formula	symmetry	theory	Weiss temperature θW [K]
triclinic KMnHAs3O10	P-1, No. 2	ML-r²SCAN+U	0